Surrogate-model predictions for materials that may not exist (not calculations)

Within ML-DFT-r2SCAN, a largely disordered Tl3Ir/a-ZrO2 gate stack, with 4.5 O/nm² at the interface (remark: a learned potential made the glass) is found to have a W_sep (unrelaxed) of 1.99 J/m2.
Within ML-DFT-r2SCAN, a crystalline Al3Tc/a-Al2O3 gate stack, with 7 O/nm² at the interface (remark: a learned potential made the glass) is found to have a W_sep (unrelaxed) of 2.39 J/m2.